| crystal | symmetry | system | theory | energy to exchange two nearby atoms [eV] |
|---|---|---|---|---|
| Ca6VCo2PN8 | P-1 | N and P on each other's sites, charge: 0 | ML-r2SCAN meta-GGA | 5.95 |
| B<sub>4</sub>AsP<sub>3</sub> | Pmn2<sub>1</sub>, no. 31 | single P ↔ As site swap, charge: 0 | ML-r2SCAN meta-GGA | -0.16 |
| CaZnWO3F4 | P21/m | Zn and W on each other's sites, charge: 0 | ML-r2SCAN meta-GGA | 3.91 |
| ZnSiP2 | I-42d | Zn and Si on each other's sites, charge: 0 | ML-r2SCAN meta-GGA | 1.24 |
| GeSbS<sub>3</sub> | R-3, no. 148 | single Ge ↔ Sb site swap, charge: 0 | ML-r2SCAN+rVV10 | 1.29 |
| Sr<sub>3</sub>Ra<sub>3</sub>IBr<sub>2</sub>N<sub>3</sub> | R-3m, no. 166 | single Sr ↔ I site swap, charge: 0 | ML-r2SCAN meta-GGA | 3.75 |
| CeNd2Os2 | Immm | Ce and Os on each other's sites, charge: 0 | ML-r2SCAN meta-GGA | 2.18 |
| Al<sub>2</sub>GaTlS<sub>5</sub> | Pna2<sub>1</sub>, no. 33 | single Tl ↔ Al site swap, charge: 0 | ML-r2SCAN+rVV10 | 1.75 |
| SnTi | Pnma, no. 62 | single Ti ↔ Sn site swap, charge: 0 | ML-r2SCAN meta-GGA | 2.32 |
| PtNbSi | Pnma, no. 62 | single Nb ↔ Pt site swap, charge: 0 | ML-r2SCAN meta-GGA | 1.95 |
| VTiC<sub>2</sub> | R-3m, no. 166 | single V ↔ Ti site swap, charge: 0 | ML-r2SCAN meta-GGA | 0.10 |
| Au<sub>6</sub>Pd<sub>3</sub>LaCl<sub>24</sub>F<sub>3</sub> | P2<sub>1</sub>/c, no. 14 | single Au ↔ Pd site swap, charge: 0 | ML-r2SCAN meta-GGA | 0.91 |
| VRh<sub>2</sub>Si | I4/mmm, no. 139 | single V ↔ Rh site swap, charge: 0 | ML-r2SCAN meta-GGA | 1.08 |
| VTi<sub>2</sub>Si<sub>3</sub> | C222<sub>1</sub>, no. 20 | single V ↔ Si site swap, charge: 0 | ML-r2SCAN meta-GGA | 2.40 |
| Ir<sub>5</sub>La<sub>2</sub>B<sub>2</sub> | R-3m, no. 166 | single B ↔ Ir site swap, charge: 0 | ML-r2SCAN meta-GGA | 2.70 |
| PtBiBa<sub>2</sub>O<sub>6</sub> | Fm-3m, no. 225 | single Pt ↔ Ba site swap, charge: 0 | ML-r2SCAN meta-GGA | 4.97 |
| CuScP | P-62m, no. 189 | single Cu ↔ P site swap, charge: 0 | ML-r2SCAN meta-GGA | 2.35 |
| In<sub>3</sub>RhBa<sub>2</sub> | P-62m, no. 189 | single Rh ↔ In site swap, charge: 0 | ML-r2SCAN meta-GGA | 1.04 |
| AgLaSiO<sub>4</sub> | P4/nmm, no. 129 | single Ag ↔ La site swap, charge: 0 | ML-r2SCAN meta-GGA | 1.90 |
| Zr<sub>3</sub>RuO<sub>8</sub> | Immm, no. 71 | single Zr ↔ Ru site swap, charge: 0 | ML-r2SCAN meta-GGA | 0.07 |
| CoZnTiP<sub>3</sub>O<sub>12</sub> | R3c, no. 161 | single Co ↔ Ti site swap, charge: 0 | ML-r2SCAN meta-GGA | 0.86 |
| Cr6Si5 | Ibam | Si and Cr on each other's sites, charge: 0 | ML-r2SCAN meta-GGA | 2.28 |
| RuCo<sub>8</sub>N<sub>8</sub> | Fm-3m, no. 225 | single Co ↔ Ru site swap, charge: 0 | ML-r2SCAN meta-GGA | 0.34 |
| ordered In<sub>0.25</sub>Al<sub>0.75</sub>N | Cm, no. 8 | single Al ↔ In site swap, charge: 0 | ML-r2SCAN meta-GGA | -0.75 |